# Predictions of a model fitted to DFT (not first-principles results)

When ScN2 (I4/mcm, tetragonal) is calculated with ML-r2SCAN, the absorptance averaged over the solar spectrum in the opaque limit is 41 %.
We ran ML-r2SCAN on BaTi5O11 (P21/c) and found that its sum of IR intensities is 30761 km/mol.
When Si8H12ClNO6 (P-1, triclinic) is calculated with ML-r2SCAN+rVV10, the energy offset of the second conduction band from the first is 0.1 eV.
When Hf2CoAl3 (P63/mmc, hexagonal) is calculated with ML-r2SCAN, the Im ε_inter at ħω = 2 eV is 21.
When MgSn4O5 (Cm, monoclinic) is calculated with ML-r2SCAN, the maximum effective transverse piezoelectric coefficient e31,f is 0.6 C/m².
We ran ML-r2SCAN on Al2AsP (I-42d, tetragonal) and found that its highest shear-mode piezoelectric charge coefficient is 0.6 pC/N.
We ran ML-r2SCAN+rVV10 on CsNiUBi3 (P42/mnm, tetragonal) and found that its ΔHf (incl. SOC) is -0.3 eV atom⁻¹.
We ran ML-r2SCAN on Tb8MgZn3S16 (Pnma, orthorhombic) and found that its vibrational contribution to the free energy at 600 K is -142 meV per atom.